| crystal | theory | remark | electron barrier [eV] |
|---|---|---|---|
| Ni2In/3C-SiC(100) metal-semiconductor junction | ML-r2SCAN with HSE06 band edges | this method failed a lab check | 0.70 |